Surrogate-model predictions

crystal & method & remark & work of separation [J/m²] \\
\hline
InSb (110) grown on RbSmS2 (10-14) & estimated r²SCAN+rVV10 & - & 0.4 \\
TiB (001) grown on Ti5Si4 (101) & estimated r²SCAN+rVV10 & - & 4.5 \\
LaMg (110) grown on Zr3Te (100) & estimated r²SCAN+rVV10 & - & 2.1 \\
Pnma Sb2S3(100) on Fm-3m Rb2S(110) & estimated r²SCAN+rVV10 & - & 0.5 \\
Re (0001) coating on SrO (001) & estimated r²SCAN+rVV10 & this method failed a lab check: a work of adhesion's change between two substrates & 1 \\
Ni3Si (110) grown on CaI2 (0001) & estimated r²SCAN+rVV10 & this method failed a lab check: work of separation & 0.6 \\
HfB12 (110) grown on Bi2Ru2O7 (110) & estimated r²SCAN+rVV10 & - & 3.4 \\
TiC (100) grown on ThSe2 (100) & estimated r²SCAN+rVV10 & this method failed a lab check: work of separation & 0.4 \\
α-W (110) grown on cubic GaN (110) & estimated r²SCAN+rVV10 & this method failed a lab check: work of separation & 3.4 \\
LaZn (110) grown on Mg2PN3 (100) & estimated r²SCAN+rVV10 & this method failed a lab check: work of separation & 1.5 \\
Rh (110) grown on ThIr5 (10-10) & estimated r²SCAN+rVV10 & - & 4.4 \\
NiSi (011) grown on Sc2C (01-11) & estimated r²SCAN+rVV10 & - & 3.2 \\
WSi2 (110) grown on Si (110) & estimated r²SCAN+rVV10 & this method failed a lab check: work of separation & 2.8 \\
HoTe (100) grown on BaS (100) & estimated r²SCAN+rVV10 & this method failed a lab check: work of separation & 0.8 \\
Au (111) grown on Hf3AlN (010) & estimated r²SCAN+rVV10 & - & 4.2 \\
Pm-3n V3Sb(110) on R-3c AlF3(01-12) & estimated r²SCAN+rVV10 & this method failed a lab check: work of separation & 1 \\
P63/mmc Ru(10-10) on Cmcm Pd3Te2(010) & estimated r²SCAN+rVV10 & - & 3.2 \\
Zr (0001) coating on NbB (111) & estimated r²SCAN+rVV10 & this method has passed no lab check, and failed one on pairs that react & 4.5 \\
Ru (0001) grown on CaI2 (0001) & estimated r²SCAN+rVV10 & this method failed a lab check: work of separation & 0.3 \\
β-W (100) grown on GeSb2Te4 (0001) & estimated r²SCAN+rVV10 & this method failed a lab check: work of separation & 2.5 \\
Pmn21 TaIrTe4(001) on P-6m2 ZrTe(10-10) & estimated r²SCAN+rVV10 & - & 0.3 \\
Pd (001) coating on Sb2O3 (100) & estimated r²SCAN+rVV10 & this method failed a lab check: a work of adhesion's change between two substrates & 0.9 \\
MoSe2 (0001) grown on InSe (0001) (P-6m2) & estimated r²SCAN+rVV10 & - & 0.2 \\
ferroelectric orthorhombic ZrO2 (110) grown on Sr2SnS4 (010) & estimated r²SCAN+rVV10 & - & 1.2 \\